Surrogate-model predictions

When the YGe(111)/Ca2Ge(100) interface is calculated with ML-predicted r²SCAN+rVV10 (remark: this method failed a lab check: work of separation), the work of separation is 1.03 J m-2.
When Cmc21 Gd3GaO6(110) on Pnma GeS(100) is calculated with ML-predicted r²SCAN+rVV10, the work of separation is 0.46 J m-2.
We ran ML-predicted r²SCAN+rVV10 on I4/mcm Ni2B(101) on P4/mbm RbAlF4(100) (remark: this method failed a lab check: work of separation) and found that its work of separation is 0.71 J m-2.
When the NiGe(011)/Nb5Si3(110) interface is calculated with ML-predicted r²SCAN+rVV10, the work of separation is 3.39 J m-2.
When the YNi2(110)/TaAs2(20-1) interface is calculated with ML-predicted r²SCAN+rVV10, the work of separation is 3.19 J m-2.
When the Sb2Se3(100)/Sr2Nb2O7(010) interface is calculated with ML-predicted r²SCAN+rVV10, the work of separation is 0.26 J m-2.
We ran ML-predicted r²SCAN+rVV10 on the NiSb2(010)/YB4(110) interface and found that its work of separation is 2.19 J m-2.
We ran ML-predicted r²SCAN+rVV10 on the Ag(110)/YOF(0001) interface (remark: this method failed a lab check: work of separation) and found that its work of separation is 0.46 J m-2.
When Pm-3n Mo3Ge(100) on P63/mmc Hf2S(0001) is calculated with ML-predicted r²SCAN+rVV10, the work of separation is 4.13 J m-2.
We ran ML-predicted r²SCAN+rVV10 on the KNdS2(0001)/Ac2O3(0001) interface and found that its work of separation is 0.3 J m-2.
We ran ML-predicted r²SCAN+rVV10 on P63/mmc PdTe(0001) on Fd-3m Bi2Ru2O7(110) and found that its work of separation is 1.59 J m-2.
We ran ML-predicted r²SCAN+rVV10 on the LaScO3(001)/cubic GaN(110) interface and found that its work of separation is 2.41 J m-2.